potassium sulphate (Fddd); ML-DFT (r2SCAN); elastic shear modulus: 15 GPa
amorphous Si65H35 at 1.738 g/cm³; ML-r2SCAN+rVV10 (remark: a learned potential made the glass); formation energy per atom: 0.2 eV atom⁻¹
As30Te13S57 glass; an ML model of a learned potential; mass density (ρ): 3.4 g/cm^3
InAsSb (Sb content 12.5%)/AlGaSb (Al content 50%), (001) orientation, at the in-plane lattice constant of GaSb; ML-HSE06 + SOC (remark: this method failed a lab check); ΔE_c (Al0.5Ga0.5Sb relative to InAs0.875Sb0.125): 1.3 eV
ZnBeAlPN4 (Pc), Be on P's site; ML-r2SCAN with HSE06 band edges (remark: further charges may be stable); charge-state transition level (0/-) referenced to the VBM: 1.1 eV
FeCd2 (I-43m), (110) surface; ML-DFT (PBEsol); work function: 4.2 eV
In0.75Al0.1875Ga0.0625As/InAlAs (In content 75%), (001) orientation, at the in-plane lattice constant of InAs; ML-HSE06 + SOC (remark: this method failed a lab check); ΔE_v (In0.75Al0.1875Ga0.0625As relative to In0.75Al0.25As): 0.0 eV
Si0.74B0.26O1.314N0.371 glass; ML-r2SCAN+rVV10 (remark: a learned potential made the glass); elastic modulus (E): 80 GPa
As3O13P3 (Pmma), neutral missing O atom (v_O), O-rich growth conditions; ML-DFT (r2SCAN); defect formation energy: 2.2 eV
P-copper(I) tetrathiomolybdate, N substitutional on S (N_S); ML-r2SCAN+rVV10 with HSE06 band edges (remark: further charges may be stable); charge-state transition level (0/-) referenced to the VBM: 0.9 eV
amorphous Ge16Sb10Te41Se33; an ML model of a learned potential; mass density (ρ): 5.0 g/cm^3
Al0.62Si0.38O0.845N0.563 glass; ML-DFT (r2SCAN) (remark: a learned potential made the glass); dielectric constant κ (static): 8
CuHfMgPd (F-43m), (110) surface; ML-DFT (r2SCAN); work function: 4.0 eV
HgS2SeZn2 (Cmc2_1); ML-r2SCAN+rVV10; bulk modulus B_0: 70 GPa
calcium magnesium oxide (P4/nmm); ML-DFT (r2SCAN); bulk modulus B_0: 130 GPa
(Th,Mo)O_x-inserted amorphous SiO2/HfO2 (inserted cations: 75% Th, 25% Mo); ML-DFT (r2SCAN) (remark: a learned potential made the glass; this method failed a lab check; the HfO2 is largely crystalline); ΔV_T: -0.31 V